1. amorphous SiO₂/HfO₂ with a mixed-oxide dipole layer (75% Ca, 25% Ge): ML-r2SCAN (remark: a learned potential made the glass; this method failed a lab check; the HfO2 is largely crystalline) Vth shift -0.689 V
2. CsBiCl₆ [R-3, No. 148], (10-14) surface: ML-RPBE ΔE_N (RPBE) 2.72 eV
3. NaZr₂TaMn₂Pd₂ [R-3m, No. 166]: ML-r2SCAN predicted bandgap 0.00 eV
4. BaLaO2 [P2/m]: ML-r2SCAN enthalpy of formation -2.95 eV atom⁻¹
5. AgAlS₂ [I-42d, No. 122], V_S center, in the growth environment that most promotes this defect: ML-r²SCAN+rVV10 with HSE06 band edges (remark: further charges may be stable) formation energy ΔEf with the Fermi level at the center of the bandgap 2.16 eV
6. C₂H₆AlCl₃Te [Pbcm, No. 57]: ML-HSE06 predicted bandgap 5.25 eV
7. Ba₀.₅Pb₀.₅Hf₀.₂₅Sn₀.₇₅O₃/Sr₀.₅Pb₀.₅Sn₀.₇₅Ti₀.₂₅O₃ heterostructure on a (001) GdScO₃ substrate: an ML model of a dielectric-dependent hybrid + SOC (remark: this method failed a lab check) valence band discontinuity ΔEv (positive if higher in Ba₀.₅Pb₀.₅Hf₀.₂₅Sn₀.₇₅O₃) -0.40 eV
8. RbZn2CoO5 [I4/mcm], at 300 K: ML-r²SCAN+U isotopically pure lattice thermal conductivity 2.43 W m-1 K-1
9. BaZn2O3 [Cmc21]: ML-DD-RSH-CAM with spin-orbit coupling predicted bandgap 4.93 eV
10. Li₅CoO₄ [P-1, No. 2]: ML-r2SCAN enthalpy of formation -1.81 eV atom⁻¹
11. La₂OSe₂ [P2₁/c, No. 14]: ML-HSE06 high-frequency dielectric constant 6.09
12. PdPtS2 [Pmmm]: ML-r2SCAN shear modulus of elasticity 27.3 GPa